Estimated by a model fitted to DFT

[ML-estimated r2SCAN+rVV10] Pt2B(0001) (P63/mmc) deposited on CoGa(110) (Pm-3m): work of separation (WoS) = 3.43 J m-2
[ML-estimated r2SCAN+rVV10] BiOBr(001) (P4/nmm) deposited on ScAlN2(100) (Pmc21) [wurtzite (11-20)]: work of separation (WoS) = 0.65 J m-2
[ML-estimated r2SCAN+rVV10] PrN(100) (Fm-3m) deposited on AlN(11-20) (P63mc): work of separation (WoS) = 2.46 J m-2
[ML-estimated r2SCAN+rVV10] Au(100) (Fm-3m) deposited on KLaO2(10-14) (R-3m) (remark: this method failed a lab check: work of separation): work of separation (WoS) = 0.82 J m-2